Estimated by a model fitted to DFT

ML-estimated r²SCAN+rVV10 gives Ta (110) on Sc2C (0001) an ideal work of separation (W_sep) of 3.23 J m⁻².
ML-estimated r²SCAN+rVV10 gives ScGe (001) on CaF2 (111) (remark: this method failed a lab check: work of separation) an ideal work of separation (W_sep) of 0.74 J m⁻².
ML-estimated r²SCAN+rVV10 gives Pnma SrCaSi(001) on Pnma BaCl2(001) an ideal work of separation (W_sep) of 1.05 J m⁻².
ML-estimated r²SCAN+rVV10 predicts that Mo3Ge (100) on CdP2 (010) (remark: this method failed a lab check: work of separation) has an ideal work of separation (W_sep) of 1.84 J m⁻².
ML-estimated r²SCAN+rVV10 predicts that Zr5Al3C (10-10) on Li2O (111) (remark: this method failed a lab check: work of separation) has an ideal work of separation (W_sep) of 0.69 J m⁻².
ML-estimated r²SCAN+rVV10 gives NiSi2 (110) on SiS2 (010) (remark: this method failed a lab check: work of separation) an ideal work of separation (W_sep) of 0.24 J m⁻².
ML-estimated r²SCAN+rVV10 gives R-3m Sb2Te2Se(0001) on I41/amd CaCrO4(100) an ideal work of separation (W_sep) of 0.31 J m⁻².
ML-estimated r²SCAN+rVV10 predicts that Fe2O3 (0001) on GeS (100) has an ideal work of separation (W_sep) of 0.84 J m⁻².
ML-estimated r²SCAN+rVV10 gives Ir (110) on YSi (111) an ideal work of separation (W_sep) of 4.36 J m⁻².
ML-estimated r²SCAN+rVV10 gives HfB2 (10-11) on Ti2GaN (0001) an ideal work of separation (W_sep) of 4.44 J m⁻².
ML-estimated r²SCAN+rVV10 predicts that cubic TaN (100) on ScB2 (10-11) has an ideal work of separation (W_sep) of 2.97 J m⁻².
ML-estimated r²SCAN+rVV10 gives A15 W (100) on HgI2 (001) (remark: this method failed a lab check: work of separation) an ideal work of separation (W_sep) of 1.57 J m⁻².